Machine-learning estimates, not calculations

* trigonal PtSe₂ (0001) with an orthorhombic FeAl₆ (001) overlayer: ML-estimated r²SCAN+rVV10 work of separation 0.91 J/m²
* monoclinic As₂Te₃ (001) with a tetragonal K₂MgH₄ (001) overlayer: ML-estimated r²SCAN+rVV10 work of separation 0.26 J/m²
* Ce (111) coating on CuAl2-type Mo₂B (101): ML-estimated r²SCAN+rVV10 (remark: this method has passed no lab check, and failed one on pairs that react) work of separation 3.73 J/m²
* hexagonal Co (10-11) with a cubic VN (100) overlayer: ML-estimated r²SCAN+rVV10 work of separation 2.9 J/m²
* Ce (001) coating on Ti-ended Mn5Si3-type Ti₅Si₃ (10−11): ML-estimated r²SCAN+rVV10 (remark: this method has passed no lab check, and failed one on pairs that react) work of separation 2.91 J/m²
* orthorhombic Ru₂Si (010) with a cubic ErMg (110) overlayer: ML-estimated r²SCAN+rVV10 work of separation 3.78 J/m²
* cubic KMgF₃ (100) with a monoclinic Pd₇Se₂ (10-1) overlayer: ML-estimated r²SCAN+rVV10 (remark: this method failed a lab check: work of separation) work of separation 0.53 J/m²
* P63/mmc NiAs(10-10) on P63/mmc Dy(0001): ML-estimated r²SCAN+rVV10 work of separation 3.23 J/m²
* rhombohedral Cs₂O (0001) with an orthorhombic Ca₂SnO₄ (010) overlayer: ML-estimated r²SCAN+rVV10 work of separation 0.56 J/m²
* Cmcm ZrSi(001) on R-3m Pt2Te3(0001): ML-estimated r²SCAN+rVV10 work of separation 1.25 J/m²
* P-6m2 LiPd(10-11) on P63/mmc BaNiO3(11-20): ML-estimated r²SCAN+rVV10 (remark: this method failed a lab check: work of separation) work of separation 1.79 J/m²
* hexagonal Mg (0001) with a cubic Ca (100) overlayer: ML-estimated r²SCAN+rVV10 work of separation 1.13 J/m²
* P63mc Ru7B3(10-10) on Pm-3m LaSn3(100): ML-estimated r²SCAN+rVV10 work of separation 3.1 J/m²
* monoclinic GdNbO₄ (010) with a cubic CdF₂ (110) overlayer: ML-estimated r²SCAN+rVV10 work of separation 1.01 J/m²
* tetragonal CoSn₂ (101) with a rhombohedral Ti₅Al₂C₃ (0001) overlayer: ML-estimated r²SCAN+rVV10 work of separation 3.49 J/m²
* rhombohedral NaLuS₂ (10-14) with a tetragonal MgGeP₂ (110) overlayer: ML-estimated r²SCAN+rVV10 work of separation 0.7 J/m²
* orthorhombic TcP₃ (100) with a tetragonal Ba₄Sb₂O (001) overlayer: ML-estimated r²SCAN+rVV10 work of separation 0.74 J/m²
* rhombohedral NaInS₂ (10-14) with a cubic ZnTe (100) overlayer: ML-estimated r²SCAN+rVV10 work of separation 0.4 J/m²
* Pm-3m ScPt3(100) on Pm-3m Ni3Ge(100): ML-estimated r²SCAN+rVV10 work of separation 4.44 J/m²
* hexagonal WC (10-11) with a tetragonal TiAlN₂ (001) [rock salt (100)] overlayer: ML-estimated r²SCAN+rVV10 work of separation 3.41 J/m²
* hexagonal AuSn (0001) with a cubic YH₂ (111) overlayer: ML-estimated r²SCAN+rVV10 work of separation 1.96 J/m²
* I4/mmm Ca4P2O(001) on P42/mnm MgTa2O6(100): ML-estimated r²SCAN+rVV10 work of separation 1.27 J/m²
* Fd-3m ZnAl2O4(110) on Pnma GdScO3(001): ML-estimated r²SCAN+rVV10 work of separation 2.99 J/m²
* Fm-3m Cu(100) on Pbcn MgNb2O6(110): ML-estimated r²SCAN+rVV10 (remark: this method failed a lab check: work of separation) work of separation 1.09 J/m²